Estimated by a model fitted to DFT

crystal; functional; remark; work of separation per unit area [J/m^2]
hexagonal Ta₂AlC(0001)/monoclinic Nb₂Se(100) interface; ML-r²SCAN+rVV10; -; 3.3
P63/mmc Tc(10-10) on P-4m2 InGaSb2(100) [zincblende (110)]; ML-r²SCAN+rVV10; this method failed a lab check: work of separation; 2.35
Pnma Cr3C2(101) on Fdd2 PdF4(110); ML-r²SCAN+rVV10; this method failed a lab check: work of separation; 4.05
orthorhombic LiC(011)/trigonal Sm₂O₂Se(011̄1) interface; ML-r²SCAN+rVV10; -; 0.6